# Learned estimates of DFT results (not calculations)

crystal, symmetry, system, theory, remark, result
ordered Ba0.5Sr0.5MoO4, I-4m2, -, ML-r2SCAN shifted to the HSE06 gap, -, refractive index n in the crystallographic c direction at λ = 589 nm 1.94
amorphous Ti53La34Bi9Pb4 oxide, -, -, ML-r2SCAN+rVV10, a learned potential made the glass, average coordination number of the cations 6.21
Rb4In2PbBr8, I4, -, ML-r2SCAN+rVV10 shifted to the HSE06 gap, -, n(589 nm) 2.04
Zr4Cu, I4/m, -, ML-r²SCAN, -, energy of the lowest-lying plasmon 15.9 eV
Nb2Tc, I4/mmm, -, ML-r²SCAN, -, cohesive energy 6.64 eV atom⁻¹
Ba2CdSb, Amm2, -, ML-r2SCAN+rVV10, -, ε′(633 nm) 8.1
MgPd4InMn2, R-3m, -, ML-r²SCAN, -, A_U 4.6
TlAc2PaS6, R3, -, ML-r2SCAN+rVV10 shifted to the HSE06 gap, -, absorption coefficient at 589 nm from direct transitions 0.0 per μm
monoclinic MgV2O6 (10-1)/cubic CaS (100), -, -, ML-r2SCAN+rVV10, -, interface dipole 0.81 eV
As3TbBi2, P-3m1, -, ML-r²SCAN, -, density of states at the Fermi energy including spin-orbit interaction 0.079 per eV per atom
Ca5Au4In, P4/mmm, -, ML-r²SCAN, -, density of states at the Fermi energy including spin-orbit interaction 0.580 per eV per atom
Sr3Rh7Al2, R-3m, -, ML-r²SCAN, -, elastic constant C12 90 GPa
Ca6CoSn2, P-62m, -, ML-r²SCAN, -, reflectance at the dip 40.8 %
Zr4Al2O, C2/m, -, ML-r²SCAN, -, absorptive part of the interband relative permittivity at 0.5 eV 40.1
Na5AgP2, P6_3/mmc, -, ML-r2SCAN+rVV10, -, electron effective mass m_n* (density of states) 0.36 m0
ZrZn2Cu2SbO8, I-4, -, ML-r²SCAN, -, vibrational Helmholtz free energy at 50 K 58.7 meV per atom
AgSi2AlO6, C2/c, -, ML-r2SCAN shifted to the HSE06 gap, -, absorption coefficient at 589 nm from direct transitions 0.0 per μm
ScZrSeS, R3m, -, ML-r²SCAN, "probably metallic, and in good metals electrons carry most of the heat", minimum phonon thermal conductivity 0.92 W m⁻¹ K⁻¹
HfTa2Al2, P4/mbm, -, ML-r²SCAN, -, absorptive part of the interband relative permittivity at 1 eV 20.2
BaYAgSe3, Cmcm, "Sm-for-Y substitution (Sm_Y), in the growth that favours it most", ML-r2SCAN+rVV10 with HSE06 band edges, further charges may be stable, "formation energy (charge 0, Fermi level at VBM) 0.03 eV"
Ca3IrGe3, Cmcm, -, ML-r²SCAN, -, unscreened plasma energy (minimum over polarisation directions) 1.37 eV
YNiPdAl, P-3m1, -, ML-r²SCAN, -, mean acoustic wave velocity 2.82 km s⁻¹
SrMnGa3Pd5Ru, Cmcm, -, ML-r²SCAN, -, energy of the lowest-lying plasmon 12.5 eV
LiCa4Pt, P6_3/m, -, ML-r²SCAN, -, cohesive energy 2.97 eV atom⁻¹